ML estimates for real and hypothetical materials:

| crystal | symmetry | method | B_0 [GPa] |
|---|---|---|---|
| Na₆InN₃ | C2/m | ML-r²SCAN | 38.9 |